# Predictions of a model fitted to DFT for known or invented materials (not calculations)

When the ScHf<sub>5</sub>N<sub>3</sub> (0001) surface in No. 190 is calculated with ML-PBEsol, the work function is 4.32 eV. When the MoAl<sub>4</sub>C<sub>3</sub> (11-28) surface in No. 194 is calculated with ML-r2SCAN, the work function is 3.97 eV.